compound	functional	remark	result
interface of In₀.₆₂₅Al₀.₃₇₅Sb with Al₀.₆₈₇₅Ga₀.₃₁₂₅Sb, coherently strained to (001)-oriented In₀.₈₁Al₀.₁₉As	ML-HSE06 + spin-orbit coupling	this method failed a lab check	valence band discontinuity ΔE_v (positive if higher in In₀.₆₂₅Al₀.₃₇₅Sb) 0.33 eV
interface of InAs₀.₇₅Sb₀.₂₅ with Al₀.₄₃₇₅Ga₀.₅₆₂₅Sb, coherently strained to (001)-oriented In₀.₈₇₅Al₀.₁₂₅As	ML-HSE06 + spin-orbit coupling	this method failed a lab check	valence band discontinuity ΔE_v (positive if higher in InAs₀.₇₅Sb₀.₂₅) -0.15 eV
interface of Al₀.₃₇₅Ga₀.₆₂₅As₀.₄₃₇₅P₀.₅₆₂₅ with In₀.₁₂₅Ga₀.₈₇₅P, coherently strained to (001)-oriented GaAs	ML-HSE06 + spin-orbit coupling	this method failed a lab check	valence band discontinuity ΔE_v (positive if higher in Al₀.₃₇₅Ga₀.₆₂₅As₀.₄₃₇₅P₀.₅₆₂₅) -0.05 eV
interface of Al₀.₇₅Ga₀.₂₅As with InAs, coherently strained to (110)-oriented GaP	ML-HSE06 + spin-orbit coupling	this method failed a lab check	valence band discontinuity ΔE_v (positive if higher in Al₀.₇₅Ga₀.₂₅As) -0.81 eV
In0.5625Al0.0625Ga0.375As/In0.625Al0.375As0.75Sb0.25 on GaAs0.9375P0.0625(001)	ML-HSE06 + spin-orbit coupling	this method failed a lab check	valence band discontinuity ΔE_v (positive if higher in In₀.₅₆₂₅Al₀.₀₆₂₅Ga₀.₃₇₅As) -0.28 eV
interface of In₀.₆₈₇₅Ga₀.₃₁₂₅N with In₀.₀₆₂₅Al₀.₁₈₇₅Ga₀.₇₅N, coherently strained to (101̄0)-oriented GaN	ML-HSE06 + spin-orbit coupling	this method failed a lab check	valence band discontinuity ΔE_v (positive if higher in In₀.₆₈₇₅Ga₀.₃₁₂₅N) 0.63 eV
InAs0.6875P0.25Sb0.0625/MgS0.75Te0.25 on In0.875Al0.125As(001)	ML-HSE06 + spin-orbit coupling	this method failed a lab check	valence band discontinuity ΔE_v (positive if higher in InAs₀.₆₈₇₅P₀.₂₅Sb₀.₀₆₂₅) 1.13 eV
interface of Si with Si₀.₁₅₆₂₅Ge₀.₈₄₃₇₅, coherently strained to (001)-oriented Ge	ML-HSE06 + spin-orbit coupling	this method failed a lab check	valence band discontinuity ΔE_v (positive if higher in Si) -0.42 eV
interface of Zn₀.₆₈₇₅Cd₀.₃₁₂₅Se with Hg₀.₆₈₇₅Zn₀.₃₁₂₅S₀.₇₅Se₀.₂₅, coherently strained to (001)-oriented Zn₀.₇₅Cd₀.₂₅Se	ML-HSE06 + spin-orbit coupling	this method failed a lab check	valence band discontinuity ΔE_v (positive if higher in Zn₀.₆₈₇₅Cd₀.₃₁₂₅Se) -0.02 eV
In0.75Al0.25As/InAs0.8125Sb0.1875 on GaSb(001)	ML-HSE06 + spin-orbit coupling	this method failed a lab check	valence band discontinuity ΔE_v (positive if higher in In₀.₇₅Al₀.₂₅As) -0.25 eV
interface of InP with AlSb, coherently strained to (001)-oriented InP	ML-HSE06 + spin-orbit coupling	this method failed a lab check	valence band discontinuity ΔE_v (positive if higher in InP) -0.90 eV
interface of AlAs with ZnS₀.₀₆₂₅Se₀.₉₃₇₅, coherently strained to (001)-oriented AlAs₀.₉₃₇₅P₀.₀₆₂₅	ML-HSE06 + spin-orbit coupling	this method failed a lab check	valence band discontinuity ΔE_v (positive if higher in AlAs) 0.47 eV
interface of GaAs with Al₀.₉₃₇₅Ga₀.₀₆₂₅P, coherently strained to (110)-oriented In₀.₄₃₂Ga₀.₅₆₈As	ML-HSE06 + spin-orbit coupling	this method failed a lab check	valence band discontinuity ΔE_v (positive if higher in GaAs) 0.79 eV
interface of In₀.₀₆₂₅Ga₀.₉₃₇₅Sb with Al₀.₅Ga₀.₅Sb, coherently strained to (001)-oriented CdTe	ML-HSE06 + spin-orbit coupling	this method failed a lab check	valence band discontinuity ΔE_v (positive if higher in In₀.₀₆₂₅Ga₀.₉₃₇₅Sb) 0.23 eV
interface of GaSb with In₀.₅Al₀.₅As₀.₀₆₂₅Sb₀.₉₃₇₅, coherently strained to (001)-oriented In₀.₇₅Al₀.₂₅As	ML-HSE06 + spin-orbit coupling	this method failed a lab check	valence band discontinuity ΔE_v (positive if higher in GaSb) 0.11 eV
interface of GaSb with Cd₀.₅₆₂₅Mg₀.₄₃₇₅Se, coherently strained to (001)-oriented GaSb	ML-HSE06 + spin-orbit coupling	this method failed a lab check	valence band discontinuity ΔE_v (positive if higher in GaSb) 1.79 eV
interface of In₀.₀₆₂₅Al₀.₄₃₇₅Ga₀.₅N with In₀.₀₆₂₅Al₀.₉₃₇₅N, coherently strained to (0001)-oriented GaN	ML-HSE06 + spin-orbit coupling	this method failed a lab check	valence band discontinuity ΔE_v (positive if higher in In₀.₀₆₂₅Al₀.₄₃₇₅Ga₀.₅N) 0.29 eV
interface of In₀.₅Ga₀.₅P with GaAs₀.₁₈₇₅Sb₀.₈₁₂₅, coherently strained to (001)-oriented In₀.₈₇₅Al₀.₁₂₅As	ML-HSE06 + spin-orbit coupling	this method failed a lab check	valence band discontinuity ΔE_v (positive if higher in In₀.₅Ga₀.₅P) -0.64 eV
interface of In₀.₈₇₅Ga₀.₁₂₅As with In₀.₃₇₅Al₀.₆₂₅As₀.₁₈₇₅Sb₀.₈₁₂₅, coherently strained to (001)-oriented Al₀.₆₈₇₅Ga₀.₃₁₂₅Sb	ML-HSE06 + spin-orbit coupling	this method failed a lab check	valence band discontinuity ΔE_v (positive if higher in In₀.₈₇₅Ga₀.₁₂₅As) -0.22 eV
In0.8125Ga0.1875P/In0.125Al0.3125Ga0.5625As on GaP(001)	ML-HSE06 + spin-orbit coupling	this method failed a lab check	valence band discontinuity ΔE_v (positive if higher in In₀.₈₁₂₅Ga₀.₁₈₇₅P) -0.28 eV
interface of AlAs with Al₀.₉₃₇₅Ga₀.₀₆₂₅As₀.₁₂₅Sb₀.₈₇₅, coherently strained to (001)-oriented GaSb	ML-HSE06 + spin-orbit coupling	this method failed a lab check	valence band discontinuity ΔE_v (positive if higher in AlAs) -0.38 eV
interface of MgS with In₀.₂₅Al₀.₇₅P, coherently strained to (001)-oriented Si₀.₅Ge₀.₅	ML-HSE06 + spin-orbit coupling	this method failed a lab check	valence band discontinuity ΔE_v (positive if higher in MgS) -1.84 eV
interface of GaAs₀.₉₃₇₅P₀.₀₆₂₅ with In₀.₁₂₅Ga₀.₈₇₅As, coherently strained to (001)-oriented In₀.₀₆₂₅Al₀.₉₃₇₅P	ML-HSE06 + spin-orbit coupling	this method failed a lab check	valence band discontinuity ΔE_v (positive if higher in GaAs₀.₉₃₇₅P₀.₀₆₂₅) -0.11 eV
interface of In₀.₆₂₅Ga₀.₃₇₅As with In₀.₇₅Ga₀.₂₅As₀.₃₁₂₅P₀.₆₈₇₅, coherently strained to (110)-oriented GaSb	ML-HSE06 + spin-orbit coupling	this method failed a lab check	valence band discontinuity ΔE_v (positive if higher in In₀.₆₂₅Ga₀.₃₇₅As) 0.18 eV